Within ML-r2SCAN+rVV10, monoclinic C₁₀H₁₂Br₄CuNi₂ (space group C2/c) is found to have a separation between the lowest conduction band and the next one of the same spin of 0.0 eV.